Throughout this document, values are a machine-learned model's estimates of what the named functional would produce, not calculations or measurements. Some random noise has been added.

Turning to Ag at an interstitial site attached to the AlV cluster in silicon, the estimated HSE06 interstitial trapping energy (energy before capture minus energy after, neutral charge states throughout) amounts to 4.0 eV.
Within estimated r2SCAN, the relaxed work of separation for the TiAl(101)-on-HfO2(101) (tetragonal zirconia structure) interface carrying an amount of Ti equivalent to 0.21 ML (remark: not checked against measurements) comes to about 0.9 J/m2.
We consider a pair of adjacent defects in monolayer WS2 comprising the Ag-on-W substitution and Se on the S sublattice, for which the estimated HSE06 pair binding energy (neutral charge states, negative if unbound) is about 0.2 eV.
Estimated impurity-modified work of separation for the Rh(001)/delafossite-type PdCoO2(01-12) stack with 0.83 ML of S between the layers (remark: not checked against measurements) (estimated r2SCAN): about 0.51 J/m2.
For In on a host lattice site at the interface of TiAl3 on Si(001) (remark: an idealized interface), the estimated r2SCAN segregation energy is -1.3 eV.
[estimated HSE06] The trapping energy (energy released when the neutral cluster binds one more neutral interstitial) for Mo at an interstitial site added to a vacancy with two C on neighbouring lattice sites in germanium is 4.48 eV.
The relaxed work of separation obtained with estimated r2SCAN for an interface holding a sheet density of 2.8e14 S atoms per cm² between Pt(111) and rhombohedral trifluoride-type AlF3(01-12) (remark: not checked against measurements) is 0.1 J/m².
Estimated r2SCAN puts the dopant segregation energy (positive if the dopant prefers the semiconductor interior to every interface site) for an interface between HfRh and Si(001) containing an extra Au atom between lattice sites (remark: an idealized interface) at -2.22 eV.
For reference, the estimated r2SCAN segregation energy per dopant atom for the amorphous Si0.9Ge0.1O2/Si(001) heterointerface hosting Ru at an interstitial site (remark: an idealized interface; a learned potential made the glass) is -0.7 eV.
